Estimated by a model fitted to DFT

| Formula | Space group | System | Theory | Remark | Result |
|---|---|---|---|---|---|
| wurtzite AlN | P63mc | first-neighbour pair formed by the Re_Al substitutional defect and the Zr_Al substitutional defect | surrogate HSE06 | shallow levels aren't counted | transition level above valence band (+2/+1) 2.61 eV |
| InGaZnO4 | P2/m | complex of a Te_O substitution and Y substituting for Zn, an ordered alloy | ML-HSE06 | shallow levels aren't counted | transition level above valence band (+5/+3) 0.1 eV |
| hexagonal GaN | - | first-neighbour pair formed by the Si-on-N substitution and one S atom in place of a host N atom | ML-predicted HSE06 | shallow levels aren't counted | ε(+2/+1) − E_V 0.85 eV |
| bixbyite In2O3 | Ia-3 | Be_In-Be_In pair | ML-predicted HSE06 | shallow levels aren't counted | 0/-1 level relative to the VBM 1.7 eV |
| monoclinic HfO2 | - | nearest-neighbour pair of one Sc atom in place of a host Hf atom and a single N interstitial | ML-estimated HSE06 | shallow levels aren't counted | transition level above valence band (+1/0) 2.31 eV |
| ceria (CeO2) | Fm-3m | Sr at a site normally held by Ce next to the Cu_i defect | estimated HSE06 | shallow levels aren't counted | (0/-1) level measured from the valence band maximum 2.18 eV |
| beta-Si3N4 | P63/m | 1NN complex of a single C interstitial with C on the Si sublattice | ML-predicted HSE06 | shallow levels aren't counted | energy of the -1/-2 transition above the valence band top 3.8 eV |
| 2H-WS2 | P63/mmc | La on W's site next to Re on W's site | ML-estimated HSE06 | shallow levels aren't counted | ε(0/-1) referenced to the valence band edge 0.49 eV |
| diamond cubic Si | Fd-3m | C_Si substitutional defect and Mn at an interstitial site on neighbouring sites | ML-estimated HSE06 | shallow levels aren't counted | transition level above valence band (+2/+1) 0.25 eV |
| diamond-cubic Ge | - | substitutional C on the Ge sublattice paired with substitutional F on the Ge sublattice | surrogate HSE06 | shallow levels aren't counted | ε(0/-1) − E_V 0.59 eV |
| monoclinic ZrO2 | P21/c | Sc substituting for Zr adjacent to Be occupying one Zr site | ML-predicted HSE06 | shallow levels aren't counted | 0/-1 ionization level above the VBM 1.09 eV |
| α-Al2O3 | - | nearest-neighbor pair of interstitial H and substitutional S on the O sublattice | ML-estimated HSE06 | shallow levels aren't counted | ε(+3/+1) − E_V 1.11 eV |
| wurtzite ZnO | P63mc | N atom occupying an O site beside substitutional Ga on the O sublattice | ML-estimated HSE06 | shallow levels aren't counted | transition level for +2/0 relative to the VBM 1.63 eV |
| β-Ga2O3 | C2/m | As on O's site next to B on Ga's site | surrogate HSE06 | shallow levels aren't counted | transition level above valence band (+1/0) 2.52 eV |
| h-BN | P63/mmc | Si_B substitutional defect and one C atom in place of a host N atom side by side | ML-estimated HSE06 | shallow levels aren't counted | ε(+1/0) referenced to the valence band edge 0.7 eV |
| cubic ZnS | - | complex of an As_S substitution and a missing S atom | estimated HSE06 | shallow levels aren't counted | position of the +2/+1 level above the VBM 0.23 eV |
| Hf0.5Zr0.5O2 in hafnia's polar orthorhombic form, with Hf and Zr in alternate (001) planes | - | Ga at a Hf site paired with Mn at a Zr site | ML-predicted HSE06 | shallow levels aren't counted | thermodynamic charge transition level (+3/+2) from the valence band 0.31 eV |
| orthorhombic Si2N2O | - | Ga replacing a Si atom next to interstitial Na | ML-predicted HSE06 | shallow levels aren't counted | transition level above valence band (+1/0) 0.18 eV |
| α-quartz SiO2 | - | I occupying one O site immediately neighbouring a single Ge atom replacing Si | ML-HSE06 | shallow levels aren't counted | position of the +2/+1 level above the VBM 0.4 eV |
| zinc-blende InP | - | Ge_In substitution next to the In vacancy | surrogate HSE06 | shallow levels aren't counted | location of ε(-1/-2) above the valence band edge 0.75 eV |
| diamond | - | interstitial Cr next to interstitial H | ML-predicted HSE06 | shallow levels aren't counted | (+2/+1) level measured from the valence band maximum 0.32 eV |
| HfSiO4 | I41/amd | first-neighbour pair formed by Mg occupying one Si site and one Sn atom in place of a host Hf atom | ML-predicted HSE06 | shallow levels aren't counted | ε(+1/0) − E_V 0.7 eV |
| CaF2 | Fm-3m | P on the F sublattice in the first coordination shell of Cl occupying one F site | ML-predicted HSE06 | shallow levels aren't counted | transition level above valence band (+2/+1) 3.85 eV |
| hexagonal La2O3 | - | C on the O site paired with the La vacancy | ML-predicted HSE06 | shallow levels aren't counted | position of the -3/-4 level above the VBM 3.93 eV |